Estimates for ideal, clean interfaces

film of Ba3P4(110) on InP(110) by ML-predicted r2SCAN+rVV10 -> ideal work of separation (W_sep) 0.71 J m⁻²
Pm-3m TbZn(100) on I4/mmm In(001) by ML-predicted r2SCAN+rVV10 -> ideal work of separation (W_sep) 2.25 J m⁻²
film of hexagonal C(0001) on Sb2TeSe2(0001) by ML-predicted r2SCAN+rVV10 (remark: this method failed a lab check: work of separation) -> ideal work of separation (W_sep) 0.32 J m⁻²
Fm-3m Pd(111) on Immm Sr2PdO3(001) by ML-predicted r2SCAN+rVV10 (remark: this method failed a lab check: work of separation) -> ideal work of separation (W_sep) 1.02 J m⁻²
film of tetragonal YSi2(103) on Ta(100) by ML-predicted r2SCAN+rVV10 -> ideal work of separation (W_sep) 3.87 J m⁻²
Ca-ended orthorhombic perovskite-type CaSnO3(010) with a Bi(0001) overlayer by ML-predicted r2SCAN+rVV10 (remark: this method failed a lab check: a work of adhesion's change between two substrates) -> separation work 0.36 J m⁻²
film of TiGe2(111) on TmAu(100) by ML-predicted r2SCAN+rVV10 -> ideal work of separation (W_sep) 2.78 J m⁻²
film of Cr3C2(100) on CaF2(110) by ML-predicted r2SCAN+rVV10 (remark: this method failed a lab check: work of separation) -> ideal work of separation (W_sep) 1.25 J m⁻²
film of TiSb2(101) on RbTmO2(0001) by ML-predicted r2SCAN+rVV10 (remark: this method failed a lab check: work of separation) -> ideal work of separation (W_sep) 0.36 J m⁻²
film of WB(001) on LiC(101) by ML-predicted r2SCAN+rVV10 (remark: this method failed a lab check: work of separation) -> ideal work of separation (W_sep) 1.08 J m⁻²
antifluorite-type Na2O(110) with a Sr(001) overlayer by ML-predicted r2SCAN+rVV10 (remark: this method failed a lab check: a work of adhesion's change between two substrates) -> separation work 0.98 J m⁻²
Pnnm NiSb2(110) on Pm-3m SrTiO3(100) by ML-predicted r2SCAN+rVV10 (remark: this method failed a lab check: work of separation) -> ideal work of separation (W_sep) 1.02 J m⁻²